{"formula": "Ca2HfRuO6", "sg": "P2_1/c", "case": "(112) face", "xc": "ML-r2SCAN", "surface energy [J/m2]": 1.5}
{"formula": "Ga3SbMo3As2O18", "sg": "P21", "xc": "ML-r2SCAN+U", "remark": "without LO-TO splitting", "highest zone-center phonon frequency [cm-1]": 998}
{"formula": "ordered Hf0.5Ti0.5Al2", "sg": "F-43m", "xc": "ML-PBEsol", "estimated band gap [eV]": 0.0}
{"formula": "Y2Sn2Se5", "sg": "P-3m1", "xc": "ML-r2SCAN+rVV10, averaged at 300 K", "mean hole mass [mₑ]": 0.4}
{"formula": "B2CdTeO6", "sg": "C2/c", "xc": "ML-r2SCAN", "hole mass [m_e]": 3.1}
{"formula": "VCoSi on α-Ga2O3(0001)", "xc": "ML-r2SCAN with HSE06 band edges", "remark": "this method failed a lab check", "electron barrier [eV]": 0.5}
{"formula": "Ge16S8As6Se70 glass", "xc": "ML-r2SCAN+D3", "remark": "a learned potential made the glass", "estimated gap without tail states [eV]": 1.8}
{"formula": "Gd7TmMo12O48", "sg": "Cm", "xc": "ML-r2SCAN", "mean linear thermal expansion at 300 K [ppm/K]": 7}
{"formula": "SrRh2Ga3", "sg": "P6/mmm", "xc": "ML-r2SCAN", "estimated band gap [eV]": 0.0}
{"formula": "Fe4O(PO4)2", "sg": "P21/c", "xc": "ML-r2SCAN+U", "remark": "without LO-TO splitting", "highest zone-center phonon frequency [cm-1]": 1151}
{"formula": "amorphous Ta82Si18 oxynitride with 41% N", "xc": "ML-r2SCAN with HSE06's shift", "remark": "a learned potential made the glass; this method failed a lab check", "estimated Tauc gap [eV]": 3.4}
{"formula": "interface between a-Hf0.6Lu0.4O1.8 and Ge", "xc": "ML-r2SCAN with hybrid band edges", "remark": "a learned potential made the glass; this method failed a lab check", "electron barrier [eV]": 2.8}